{"formula": "Sb7H6CaMo2N4O7", "sg": "P-1", "xc": "ML-r2SCAN+rVV10", "effective hole mass [m_0]": 4.1}
{"formula": "Mg2RhAl", "sg": "P4/mmm", "case": "(111) surface", "xc": "ML-r2SCAN meta-GGA", "WF [eV]": 4.01}
{"formula": "Ti6O7", "sg": "P-1", "case": "(132) surface", "xc": "ML-RPBE", "RPBE adsorption energy of H [eV]": -0.37}
{"formula": "Mg3Al5BO8", "sg": "No. 186", "case": "vacancy-mediated Mg self-diffusion, ion charge: 2, path: the easiest", "xc": "ML-r2SCAN on a learned potential's paths", "migration energy barrier [eV]": 1.42}
{"formula": "Sr2CrSbO6", "sg": "No. 14", "xc": "ML-r2SCAN+U", "remark": "without LO-TO splitting", "ω_max(Γ) [cm^-1]": 778}
{"formula": "glassy Hf–W–O (29 at.% Hf, 3.2 at.% W and 67.7 at.% O)", "xc": "ML-r2SCAN+rVV10", "remark": "a learned potential made the glass", "per-atom formation energy [eV atom⁻¹]": -3.52}
{"formula": "strontium magnesium antimonide (Sr2MgSb2)", "sg": "No. 36", "case": "temperature: 300", "xc": "ML-r2SCAN+rVV10", "average lattice thermal conductivity κ_L at 300 K without isotope scattering (Boltzmann transport equation, r2SCAN) [W m⁻¹ K⁻¹]": 1.97}
{"formula": "MgZnSiO4", "sg": "No. 62", "case": "(2 0 1) surface plane, from the bulk band edges", "xc": "ML-HSE06 hybrid DFT", "ionisation energy [eV]": 8.13}
{"formula": "amorphous Si0.8Al0.2O1.9/Si interface", "xc": "ML-r2SCAN with hybrid band edges", "remark": "a learned potential made the glass; this method failed a lab check", "conduction band offset (Si0.8Al0.2O1.9 relative to Si) [eV]": 2.83}
{"formula": "YPd3 on top of InAlAs2(001)", "xc": "ML-r2SCAN with HSE06 band edges", "remark": "this method failed a lab check", "electron Schottky barrier [eV]": 0.51}
{"formula": "TiRe(111) (Pm-3m)/LiNbO2(0001) (P63/mmc) interface", "xc": "ML-r2SCAN+rVV10", "remark": "this method failed a lab check", "work of separation W_sep [J/m2]": 1.59}
{"formula": "PdTi2O6", "sg": "C2/m", "case": "neutral O vacancy, O-rich", "xc": "ML-r2SCAN+U", "formation enthalpy [eV]": 1.54}